Estimated by a model fitted to DFT

With ML-r²SCAN+rVV10, we obtain for Ti5Si3 (10-11)/Ti2InN (10-10) an interfacial work of separation of 2.45 J m⁻².
Calculations on LiPd (10-10)/ScTe (10-10) with ML-r²SCAN+rVV10 yield an interfacial work of separation of 1.35 J m⁻².
Calculations on AuSn (10-11)/Ag (110) with ML-r²SCAN+rVV10 yield an interfacial work of separation of 1.89 J m⁻².
Calculations on PbS (110)/InGaAs2 (112) [zincblende (110)] with ML-r²SCAN+rVV10 yield an interfacial work of separation of 0.92 J m⁻².
With ML-r²SCAN+rVV10, we obtain for CdBr2 (0001) [4H polytype]/YVO4 (110) an interfacial work of separation of 0.22 J m⁻².
With ML-r²SCAN+rVV10, we obtain for MoGe2 (001)/Cu2GeSe3 (010) (remark: this method failed a lab check: work of separation) an interfacial work of separation of 1.94 J m⁻².
Calculations on La2O2S (0001)/LaOS (110) with ML-r²SCAN+rVV10 yield an interfacial work of separation of 0.79 J m⁻².
With ML-r²SCAN+rVV10, we obtain for Ir3Si4 (100)/MoO3 (100) (remark: this method failed a lab check: work of separation) an interfacial work of separation of 1.96 J m⁻².
With ML-r²SCAN+rVV10, we obtain for Immm RbO(011) on Fm-3m KCl(110) an interfacial work of separation of 0.26 J m⁻².
With ML-r²SCAN+rVV10, we obtain for K (111)/body-centered cubic W (110) an interfacial work of separation of 1.18 J m⁻².
With ML-r²SCAN+rVV10, we obtain for Ti5Si3 (10-10)/InTe (110) an interfacial work of separation of 2.2 J m⁻².
With ML-r²SCAN+rVV10, we obtain for SrMoO4 (001)/HgF2 (100) an interfacial work of separation of 1.41 J m⁻².
Calculations on P42/mnm TaO2(100) on Im-3m Li(111) with ML-r²SCAN+rVV10 yield an interfacial work of separation of 1.37 J m⁻².
With ML-r²SCAN+rVV10, we obtain for YH2 (111)/InAs (100) (remark: this method failed a lab check: work of separation) an interfacial work of separation of 1.44 J m⁻².
With ML-r²SCAN+rVV10, we obtain for K(110) on LaScO3(001) (orthorhombic perovskite structure) (remark: this method failed a lab check: a work of adhesion's change between two substrates) an interfacial work of separation of 0.46 J m⁻².
Calculations on Nb (111)/CaAl4O7 (100) with ML-r²SCAN+rVV10 (remark: this method failed a lab check: work of separation) yield an interfacial work of separation of 1.44 J m⁻².
With ML-r²SCAN+rVV10, we obtain for ZrSi (001)/V2C (110) an interfacial work of separation of 3.71 J m⁻².
With ML-r²SCAN+rVV10, we obtain for the Be (0001)/NbN (001) interface (remark: this method has passed no lab check, and failed one on pairs that react) an interfacial work of separation of 2.09 J m⁻².
Calculations on Rh(001) on KTaO3(110) (cubic perovskite structure) with ML-r²SCAN+rVV10 (remark: this method failed a lab check: a work of adhesion's change between two substrates) yield an interfacial work of separation of 1.32 J m⁻².
Calculations on Im-3m Fe(100) on Pm-3m ZrRh3(110) with ML-r²SCAN+rVV10 yield an interfacial work of separation of 4.36 J m⁻².
Calculations on LaCu2 (0001)/RbAlF4 (001) with ML-r²SCAN+rVV10 (remark: this method failed a lab check: work of separation) yield an interfacial work of separation of 0.22 J m⁻².
Calculations on Ti2AlN (10-10)/ScPO4 (100) with ML-r²SCAN+rVV10 (remark: this method failed a lab check: work of separation) yield an interfacial work of separation of 0.65 J m⁻².
With ML-r²SCAN+rVV10, we obtain for Fdd2 Y3Ge5(011) on Pm-3m TbMg(100) an interfacial work of separation of 2.3 J m⁻².
Calculations on ZrRh3 (100)/Nb (110) with ML-r²SCAN+rVV10 yield an interfacial work of separation of 5.73 J m⁻².
With ML-r²SCAN+rVV10, we obtain for Ta2GaC (0001)/FePd (101) an interfacial work of separation of 4.77 J m⁻².
With ML-r²SCAN+rVV10, we obtain for Zr (10-10)/Ba2ZnSb2 (010) (remark: this method failed a lab check: work of separation) an interfacial work of separation of 1.51 J m⁻².
Calculations on CaO (100)/Na2PtO2 (010) with ML-r²SCAN+rVV10 yield an interfacial work of separation of 0.64 J m⁻².
Calculations on CuTe (001)/Al5C3N (0001) with ML-r²SCAN+rVV10 (remark: this method failed a lab check: work of separation) yield an interfacial work of separation of 0.33 J m⁻².
With ML-r²SCAN+rVV10, we obtain for CaZn2P2 (0001)/CaO (100) an interfacial work of separation of 0.97 J m⁻².
With ML-r²SCAN+rVV10, we obtain for Fm-3m Pd(111) on Ama2 Sr2GeSe4(100) (remark: this method failed a lab check: work of separation) an interfacial work of separation of 1.17 J m⁻².
With ML-r²SCAN+rVV10, we obtain for I4/mcm W5Si3(101) on Pm-3m FeRh(110) an interfacial work of separation of 3.85 J m⁻².
With ML-r²SCAN+rVV10, we obtain for NbAs2 (20-1)/cubic La (100) an interfacial work of separation of 3.07 J m⁻².